# Output of a DFT surrogate for possibly hypothetical materials (not simulated directly)

- GdMoO$_4$Br (P2$_1$/c): ML-r2SCAN shifted to the HSE06 gap Abbe number 20.9
- Ba$_2$OBrF (P3m1): ML-r2SCAN+rVV10 shifted to the HSE06 gap Abbe number 36.3